Wherever a method is named below, the value is a machine-learned estimate of what it would give, not a calculation or measurement. Some random noise has been added.

What does ML-estimated DFT (r2SCAN) give for the work of adhesion (energy per area to part the interface into relaxed surfaces, leaving the impurity where the energy is lower) of an overlayer of Pd(111) on ZnWO₄(010) (wolframite structure) with N at a coverage of 0.20 ML at the buried interface (remark: not checked against measurements)? 0.42 J/m².
The binding energy of the complex (positive if bound) for neutral defects that ML-estimated hybrid DFT (HSE06) assigns to Zn on Sn's site next to interstitial Ag in rutile SnO2 (P42/mnm) is about 4.1 eV.
ML-estimated DFT (r2SCAN) | a substitutional Sn atom at the interface between WGe₂ and Si(110) (remark: an idealized interface) | segregation energy (best interface site versus semiconductor bulk, negative values favour pile-up) | -0.3 eV
The predicted segregation energy (best interface site versus semiconductor bulk, negative values favour pile-up) for Se on a host lattice site at the interface between WC (WC type) and Si(001) (remark: an idealized interface), using ML-estimated DFT (r2SCAN), is -1.3 eV.
